Surrogate-model predictions (not calculations):

Calculations on the YSe/c-BN(001) interface with ML-r²SCAN yield a γ_int of 3.1 J/m².

With ML-r²SCAN, we obtain for the NbIr/ZnSe(110) interface a γ_int of 1.1 J/m².

With ML-r²SCAN, we obtain for Sn4As3 on β-Ga2O3(010) a γ_int of 1.3 J/m².

Calculations on the AuCu3/AlGaAs2(110) interface with ML-r²SCAN yield a γ_int of 0.9 J/m².

Calculations on the NbN/6H-SiC(0001) interface with ML-r²SCAN yield a γ_int of -0.1 J/m².

Calculations on the CaGe2/AlGaN2(0001) interface with ML-r²SCAN yield a γ_int of 1.0 J/m².

Calculations on the Sr/AlSb(110) interface with ML-r²SCAN yield a γ_int of -2.0 J/m².

Calculations on YPd3 on N-terminated diamond(111) with ML-r²SCAN yield a γ_int of 4.4 J/m².

Calculations on the Sr5Ge3/diamond(110) interface with ML-r²SCAN yield a γ_int of 4.1 J/m².

Calculations on the PtAl2/InAlP2(001) interface with ML-r²SCAN yield a γ_int of 0.9 J/m².

Calculations on the TiCu2Al/AlSb(001) interface with ML-r²SCAN yield a γ_int of 1.1 J/m².

With ML-r²SCAN, we obtain for the Ta2Co/c-BN(001) interface a γ_int of 3.8 J/m².

Calculations on the Ag3Sb/AlN(000-1) interface with ML-r²SCAN yield a γ_int of 1.9 J/m².

Calculations on Sc3In on 3C-SiC(001) with ML-r²SCAN yield a γ_int of 1.0 J/m².

Calculations on Y2Au on diamond(001) with ML-r²SCAN yield a γ_int of 2.9 J/m².

With ML-r²SCAN, we obtain for the Eu/ZnO(0001) interface a γ_int of -5.2 J/m².